Machine-learning estimates, not calculations

formula, theory, remark, work of separation [J/m²]
cubic Na(100) on an orthorhombic Zn2SnO4(010) [spinel (110)] substrate, ML-r2SCAN+rVV10, this method failed a lab check: work of separation, 2.5
tetragonal WB(001) on a cubic Cu(100) substrate, ML-r2SCAN+rVV10, -, 3.9
P-6m2 WC(11-20) on I4/mmm NbGa3(101), ML-r2SCAN+rVV10, -, 3.7
Na(110)/LaB6(111), ML-r2SCAN+rVV10, "this method has passed no lab check, and failed one on pairs that react", 0.9